Machine-learning estimates for possibly hypothetical materials

At the ML-r2SCAN meta-GGA level, a neutral Ba vacancy in BaAg<sub>2</sub>PdV<sub>2</sub>O<sub>8</sub> (P-1) (at the Ba-rich extreme) shows a ΔE<sub>f</sub> of 8.5 eV.

At the ML-r2SCAN meta-GGA level, a neutral Sc vacancy in ScHf<sub>3</sub>Co<sub>8</sub> (P-62m) (at the Sc-rich extreme) shows a ΔE<sub>f</sub> of 3.0 eV.

At the ML-r2SCAN meta-GGA level, a neutral Pt vacancy in Ti7PtN8 (Fm-3m) (Pt-rich) shows a ΔE<sub>f</sub> of -0.6 eV.

According to ML-r2SCAN meta-GGA, a neutral Ti vacancy in Ti<sub>4</sub>O<sub>3</sub>P (Pm-3m) (at the Ti-rich extreme) has a ΔE<sub>f</sub> of -0.4 eV.

At the ML-r2SCAN+rVV10 level, a neutral S vacancy in Al<sub>2</sub>SnS (I-42d) (at the S-rich extreme) shows a ΔE<sub>f</sub> of 3.9 eV.

At the ML-r2SCAN meta-GGA level, a neutral O vacancy in Sr2HfO5 (Pnma) (O-rich) shows a ΔE<sub>f</sub> of 0.8 eV.

According to ML-r2SCAN meta-GGA, a neutral Fe vacancy in Zr<sub>6</sub>Fe<sub>3</sub>CoNi<sub>4</sub>Pt<sub>12</sub> (I-42m) (at the Fe-rich extreme) has a ΔE<sub>f</sub> of 1.0 eV.

At the ML-r2SCAN meta-GGA level, a neutral B vacancy in Mn3Zn20B6 (Fm-3m) (B-rich) shows a ΔE<sub>f</sub> of 0.6 eV.

According to ML-r2SCAN meta-GGA, a neutral Ti vacancy in Ti<sub>5</sub>Mn<sub>3</sub> (P6<sub>3</sub>/mcm) (at the Ti-rich extreme) has a ΔE<sub>f</sub> of 2.2 eV.

According to ML-r2SCAN+rVV10, a neutral I vacancy in KAuI4 (P21/c) (I-rich) has a ΔE<sub>f</sub> of 0.9 eV.

At the ML-r2SCAN+rVV10 level, a neutral Se vacancy in YHf<sub>4</sub>Se<sub>8</sub> (R-3m) (at the Se-rich extreme) shows a ΔE<sub>f</sub> of 4.1 eV.

According to ML-r2SCAN meta-GGA, a neutral N vacancy in ZnCdGa12N8 (P4mm) (N-rich) has a ΔE<sub>f</sub> of 0.9 eV.

According to ML-r2SCAN+U, a neutral O vacancy in K6RaTi8O20 (R-3) (O-rich) has a ΔE<sub>f</sub> of 5.5 eV.

According to ML-r2SCAN meta-GGA, a neutral Fe vacancy in Fe<sub>3</sub>In<sub>2</sub>S<sub>2</sub> (R-3m) (at the Fe-rich extreme) has a ΔE<sub>f</sub> of 0.6 eV.

At the ML-r2SCAN meta-GGA level, a neutral Te vacancy in ordered Mg<sub>0.25</sub>Zn<sub>0.75</sub>Te (I-42m) (at the Te-rich extreme) shows a ΔE<sub>f</sub> of 3.6 eV.

At the ML-r2SCAN+rVV10 level, a neutral Cl vacancy in La4AuCl5 (C2/m) (Cl-rich) shows a ΔE<sub>f</sub> of 4.4 eV.